{"compound": "Ba₅Sb₂Se₂", "space_group": "P4/mmm", "method": "ML-r2SCAN+rVV10", "electron effective mass m* [m0]": 0.38}